Surrogate-model predictions

[ML-estimated r2SCAN+rVV10] tetragonal Sr3Ti2O7(001) grown on antiperovskite K3OI(100): separation work = 0.91 J/m2
[ML-estimated r2SCAN+rVV10] tetragonal iron platinum (101) grown on rhombohedral MgPSe3(0001) (remark: this method failed a lab check: work of separation): separation work = 1.1 J/m2
[ML-estimated r2SCAN+rVV10] hexagonal dysprosium(10-10) grown on tetragonal Hf3Ge2(100): separation work = 2.77 J/m2
[ML-estimated r2SCAN+rVV10] orthorhombic Nb2B3(010) grown on hexagonal indium nitride (10-10) (remark: this method failed a lab check: work of separation): separation work = 3.16 J/m2
[ML-estimated r2SCAN+rVV10] P6/mmm ThNi2(10-10) on Pnma PdSi(111): separation work = 4.49 J/m2
[ML-estimated r2SCAN+rVV10] tetragonal zirconium silicon sulfide (001) grown on cubic LuPd(110): separation work = 1.6 J/m2
[ML-estimated r2SCAN+rVV10] Heusler Co2MnGe(110) grown on C49 zirconium disilicide (021): separation work = 3.39 J/m2
[ML-estimated r2SCAN+rVV10] orthorhombic Ir2Si(001) grown on fcc aluminum(100): separation work = 3.95 J/m2
[ML-estimated r2SCAN+rVV10] tetragonal tantalum dioxide (100) grown on tin selenide (100) (Pnma) (remark: this method failed a lab check: work of separation): separation work = 0.28 J/m2
[ML-estimated r2SCAN+rVV10] Pm-3m NbRh3(100) on P-6m2 NbN(10-11): separation work = 4.6 J/m2
[ML-estimated r2SCAN+rVV10] bcc chromium(100) grown on tetragonal trinickel phosphide (100): separation work = 3.86 J/m2
[ML-estimated r2SCAN+rVV10] hexagonal tantalum disulfide (0001) grown on cubic TiW(110) [bcc (110)]: separation work = 2.91 J/m2
[ML-estimated r2SCAN+rVV10] tetragonal terbium oxytelluride (101) grown on orthorhombic bismuth oxysulfide (110): separation work = 1.4 J/m2
[ML-estimated r2SCAN+rVV10] orthorhombic scandium monosilicide (001) grown on trigonal silica(10-10) (remark: this method failed a lab check: work of separation): separation work = 2.7 J/m2
[ML-estimated r2SCAN+rVV10] P63/mmc Zn(0001) on Fm-3m ZrN(100): separation work = 1.65 J/m2
[ML-estimated r2SCAN+rVV10] bcc tantalum(110) grown on hexagonal samarium(0001): separation work = 3.11 J/m2
[ML-estimated r2SCAN+rVV10] rock-salt neodymium antimonide (100) grown on cubic antiperovskite Ca3PN(100) (remark: this method failed a lab check: work of separation): separation work = 1.33 J/m2
[ML-estimated r2SCAN+rVV10] hexagonal tantalum disulfide (0001) grown on tetragonal Bi2OS2(001) (remark: this method failed a lab check: work of separation): separation work = 0.42 J/m2
[ML-estimated r2SCAN+rVV10] Fddd TiSi2(111) on P63/mmc K3P(0001) (remark: this method failed a lab check: work of separation): separation work = 0.8 J/m2
[ML-estimated r2SCAN+rVV10] Ru(0001) on Ti5Si3(10−10) (Mn5Si3 structure) (remark: this method has passed no lab check, and failed one on pairs that react): ideal work of separation (W_sep) = 5.51 J/m2
[ML-estimated r2SCAN+rVV10] Pnma SrCaSn(100) on P43212 ZnP2(001): separation work = 1.22 J/m2
[ML-estimated r2SCAN+rVV10] Pbam Ru5Si3(010) on Cmc21 Bi2GeO5(110) (remark: this method failed a lab check: work of separation): separation work = 2 J/m2
[ML-estimated r2SCAN+rVV10] dinickel silicide (210)/copper(001) interface (remark: this method has passed no lab check, and failed one on pairs that react): ideal work of separation (W_sep) = 3.36 J/m2
[ML-estimated r2SCAN+rVV10] tetragonal Nb3Si2(110) grown on NiAs-type rhodium monotelluride (10-11): separation work = 3.65 J/m2
[ML-estimated r2SCAN+rVV10] P4/mmm Ba2Nb5O9(001) on P4/nmm NdOCl(001) (remark: this method failed a lab check: work of separation): separation work = 0.95 J/m2
[ML-estimated r2SCAN+rVV10] fcc platinum(100) grown on C49 zirconium disilicide (021): separation work = 4.9 J/m2
[ML-estimated r2SCAN+rVV10] tetragonal titanium hydride (101) grown on antifluorite dirhodium phosphide (100): separation work = 4.29 J/m2
[ML-estimated r2SCAN+rVV10] strontium molybdate (001)/gallium(010) interface (remark: this method failed a lab check: a work of adhesion's change between two substrates): ideal work of separation (W_sep) = 0.33 J/m2
[ML-estimated r2SCAN+rVV10] rock-salt thorium monophosphide (100) grown on orthorhombic LiC(011) (remark: this method failed a lab check: work of separation): separation work = 0.87 J/m2
[ML-estimated r2SCAN+rVV10] rhombohedral diyttrium carbide (0001) grown on hexagonal Hf3Al3C5(0001): separation work = 2.4 J/m2
[ML-estimated r2SCAN+rVV10] β′-TaRu(101) grown on rhombohedral CuRhO2(10-14) (remark: this method failed a lab check: work of separation): separation work = 4.33 J/m2
[ML-estimated r2SCAN+rVV10] P4/mmm NbRu(111) on P4/nmm PrOI(001) (remark: this method failed a lab check: work of separation): separation work = 0.77 J/m2